Estimates, from a fitted model

For each compound: ML-estimated melting temperature [kelvins]; ML-estimated bulk modulus [GPa]; ML-estimated Vickers hardness [GPa]; ML-estimated tensile modulus [GPa]
Gd2MoO5: 2129 145 8.4 171
Sc3Ti2Si3: 2157 107 8.5 182
Na2KP: 943 25.6 1.25 35.8
Ca2Mn: 1116 27.3 0.95 32.2
RbOCP: 665 15.3 2.11 18.7
CsCdH3: 561 14.7 1.35 27.1